Surrogate-model predictions for real and hypothetical materials (not simulated directly):

compound & symmetry & method & effective longitudinal optical phonon frequency [meV] \\
\hline
CaSn3Te4 & Cmmm & ML-r2SCAN+rVV10 and r2SCAN & 14.9 \\
CsGdZnSe3 & Cmcm & ML-r2SCAN+rVV10 and r2SCAN & 21.5 \\
Rb3ScV2O8 & P-3m1 & ML-r2SCAN meta-GGA & 49.0 \\
RaSrAg2S2F2 & P4mm & ML-r2SCAN meta-GGA & 28.7 \\
Al2Cr3O12 & Pbcn & ML-r2SCAN meta-GGA & 78.6 \\
LaBr3 & P6_3/m & ML-r2SCAN+rVV10 and r2SCAN & 22.6 \\
Tb5O4(SeO3)2Cl3 & C2/m & ML-r2SCAN meta-GGA & 41.5 \\
Au2S3 & P6_1 & ML-r2SCAN+rVV10 and r2SCAN & 26.1 \\